# Estimates from a network trained on simulations for materials that may not exist (not first-principles results)

When amorphous P55Al41Ti4 oxide is calculated with ML-r2SCAN+rVV10 (remark: a learned potential made the glass), the density is 2.59 g/cm³.

We ran ML-HSE06 + spin-orbit coupling on the Hg0.3125Mg0.6875Se0.1875Te0.8125/CdTe heterojunction (substrate: CdTe(001)) (remark: this method failed a lab check) and found that its electron barrier from the first layer into the second is 0.03 eV.

We ran ML-r2SCAN+rVV10 on K2Sc2SiSe6 in C2/m and found that its electron effective mass is 0.84 m_e.

We ran ML-r2SCAN on Al in W at 550 K and found that its free energy of segregation to grain boundaries is -0.56 eV.

We ran ML-r2SCAN on Bi5Te7 in C2/m, No. 12 and found that its bulk modulus is 24.9 GPa.

When ZnO (10-10) covered by Sc2Al is calculated with ML-r2SCAN, the interface energy is -6.24 J/m².

When the (201) face of CaMgGe in Pnma, No. 62 is calculated with ML-r2SCAN, the ionization potential is 3.11 eV.

We ran ML-r2SCAN on amorphous In27Sb13Se25Te35 (remark: a learned potential made the glass) and found that its static dielectric constant is 26.4.